Estimated by a model fitted to DFT

| Formula | Case | Functional | Migration barrier [eV] |
|---|---|---|---|
| tetragonal ZrO2 | As atom at an interstitial site with charge +3 | ML-predicted HSE06 | 1.91 |